## monoclinic Na₂SiS₃ in P2₁/c, monoclinic
ML-r²SCAN results
bulk modulus B_0: 25.2 GPa